Estimated by a model fitted to DFT

Calculations on L12 VRh3(100) deposited on orthorhombic CrB(021) with surrogate r2SCAN+rVV10 yield a work of separation (WoS) of 7.3 J/m2. Calculations on WC-type MoP(10-11) deposited on orthorhombic CaCl2(100) with surrogate r2SCAN+rVV10 (remark: this method failed a lab check: work of separation) yield a work of separation (WoS) of 0.8 J/m2. Calculations on Pm-3m BaMoO3(100) on R-3m B13C2(0001) with surrogate r2SCAN+rVV10 yield a work of separation (WoS) of 3.05 J/m2. With surrogate r2SCAN+rVV10, we obtain for cubic RuSi(110) deposited on cubic BP(110) a work of separation (WoS) of 2.63 J/m2. With surrogate r2SCAN+rVV10, we obtain for Fm-3m Pb(100) on Pm-3n V3Si(100) a work of separation (WoS) of 2.17 J/m2. With surrogate r2SCAN+rVV10, we obtain for orthorhombic SrCaGe(101) deposited on wurtz-stannite Cu2HgSiS4(110) a work of separation (WoS) of 1.43 J/m2. Calculations on CsCl-type TmTl(111) deposited on body-centered tetragonal In(101) with surrogate r2SCAN+rVV10 yield a work of separation (WoS) of 1.79 J/m2. Calculations on Pm-3m VTc(111) on Cmcm BaPdS2(110) with surrogate r2SCAN+rVV10 (remark: this method failed a lab check: work of separation) yield a work of separation (WoS) of 2.36 J/m2. Calculations on cubic NiMnSb(110) deposited on hexagonal LaGa2(10-12) with surrogate r2SCAN+rVV10 yield a work of separation (WoS) of 2.01 J/m2. With surrogate r2SCAN+rVV10, we obtain for rhombohedral InF3(0001) deposited on rhombohedral Tl2O(0001) a work of separation (WoS) of 0.51 J/m2. With surrogate r2SCAN+rVV10, we obtain for orthorhombic NiSi(111) deposited on orthorhombic Ca2Si(011) (remark: this method failed a lab check: work of separation) a work of separation (WoS) of 2.19 J/m2. With surrogate r2SCAN+rVV10, we obtain for cubic TiC(100) deposited on cubic LaPt2(111) a work of separation (WoS) of 2.33 J/m2.